Machine-learning estimates, not calculations

## β-W(110) with a CsCl-type NdZn(110) overlayer
ML-r2SCAN+rVV10 results
interfacial work of separation: 3.61 J m⁻²